Machine-learning estimates, not calculations

compound & method & remark & work of separation [J/m²] \\
\hline
Fm-3m Ag(111) on P-62m Pt2Ge(10-11) & ML-r2SCAN+rVV10 & - & 2.37 \\
neodymium monoselenide (100) on copper diselenide (101) & ML-r2SCAN+rVV10 & - & 1.59 \\
I4/mcm Ta2B(101) on I-42d CuBSe2(110) & ML-r2SCAN+rVV10 & this method failed a lab check: work of separation & 2.44 \\
lanthanum monotelluride (100) on titanium(101̄0) & ML-r2SCAN+rVV10 & - & 2.11 \\
molybdenum monocarbide (101̄0) on hexagonal niobium nitride (101̄0) & ML-r2SCAN+rVV10 & - & 3.31 \\
hafnium disilicide (021) on gold(110) & ML-r2SCAN+rVV10 & - & 2.64 \\
trimolybdenum silicide (110) on Ca₃BiN(110) & ML-r2SCAN+rVV10 & this method failed a lab check: work of separation & 2.75 \\
Fd-3m LaRu2(110) on Ama2 Sr2GeSe4(100) & ML-r2SCAN+rVV10 & this method failed a lab check: work of separation & 1.79 \\